# Properties predicted by machine learning for real and hypothetical materials (not calculations)

formula  space group  case  method  remark  result
orthorhombic LiBeP  Pnma, No. 62  vacant phosphorus site (VP)  ML-r²SCAN with HSE06 band edges  further charges may be stable  E(−/0) - E_VBM 1.82 eV
tetragonal BaNa₂PPt₁₁  I4₁22, No. 98  -  ML-r²SCAN  -  estimated band gap E_g 0.00 eV
Ca on a β-Ga₂O₃(-201) substrate  -  -  ML-r²SCAN  -  interfacial energy γ -6.42 J/m2
Sm on c-BN(001)  -  -  ML-r²SCAN with HSE06 band edges  this method failed a lab check; 4f levels left out  Φ_Bn 3.48 eV
tetragonal Fe₉GaGe₂ (102) surface  P4/mmm, No. 123  -  ML-r²SCAN  -  E_vac − E_F 4.38 eV
orthorhombic ZnPdSeO₆ (001) surface  Pmmn, No. 59  -  ML-r²SCAN  -  valence band maximum below the vacuum level 7.69 eV
amorphous Si–As–Sb–Se–S (12 at.% Si, 13 at.% As, 12 at.% Sb, 9 at.% Se and 54 at.% S)  -  -  ML-r²SCAN+D3  a learned potential made the glass  estimated band gap E_g excluding band-tail states 2.16 eV
tetragonal Ca₅Zn₃Cu₂Sb₆As₄  I4/mmm, No. 139  Sb–Zn exchange defect, charge: 0  ML-r²SCAN+rVV10  -  antisite pair formation energy (nearby sites) 1.98 eV
monoclinic Ga₃O₄(OH)  C2, No. 5  -  ML-HSE  -  estimated band gap E_g 4.57 eV
Sc2Mg12N3  R-3m  -  ML-r²SCAN+rVV10  -  estimated band gap E_g 0.00 eV
amorphous Cu–Nb (79 at.% Cu and 21 at.% Nb)  -  -  ML-r²SCAN  a learned potential made the glass; the modulus is about 15% above a fully relaxed glass's  elastic modulus 102 GPa
rhombohedral CoLa (01-12) surface  R-3m, No. 166  -  ML-RPBE  -  adsorption energy of atomic hydrogen at the GGA-RPBE level -0.57 eV
interface of Hg₀.₁₈₇₅Mg₀.₈₁₂₅S with In₀.₃₇₅Al₀.₆₂₅P, pseudomorphic on Si₀.₅Ge₀.₅(110)  -  -  ML-HSE06 + spin-orbit coupling  this method failed a lab check  valence band offset of Hg₀.₁₈₇₅Mg₀.₈₁₂₅S with respect to In₀.₃₇₅Al₀.₆₂₅P -1.23 eV
PuMg2PdBr12  R-3m  -  ML-r²SCAN+rVV10  -  m_h* 3.12 m_e
tetragonal MoN₂ (110) surface  P4₂/mnm, No. 136  -  ML-r²SCAN  -  E_vac − E_F 5.31 eV
LiSiB6  Cmce  (010) surface  ML-r²SCAN  -  valence band maximum below the vacuum level 4.45 eV
Y3AgO6  P-1  (01-1) surface  ML-r²SCAN+D4  -  valence band maximum below the vacuum level 6.19 eV
zircon-structured ScPO₄(100)–Rh(001) interface  -  -  ML-r²SCAN+rVV10 with HSE06 band edges  -  Φ_Bn 2.53 eV
monoclinic Ba₂TiO₄  P2₁/c, No. 14  titanium-site aluminum (AlTi)  ML-DD-RSH-CAM  further charges may be stable  E(−/0) - E_VBM 2.39 eV
amorphous NbZrOx (Nb:Zr = 92:8)  -  -  ML-r²SCAN  a learned potential made the glass  zero-frequency dielectric constant 24.1
orthorhombic Ba₃ZnO₄  Cmc2₁, No. 36  oxygen-site nitrogen (NO)  ML-r²SCAN with HSE06 band edges  further charges may be stable  E(−/0) - E_VBM 2.01 eV
Sm4Hf3TiO8  R-3m  -  ML-HSE  4f levels left out  estimated band gap E_g 0.00 eV
trigonal ThAs₂P₂  P-3m1, No. 164  -  ML-r²SCAN  -  electron-phonon resistivity at 300 K 51 μΩ·cm
hexagonal Fe₂SO₆  P6₃/m, No. 176  -  ML-r²SCAN+U  -  shear modulus G 40.6 GPa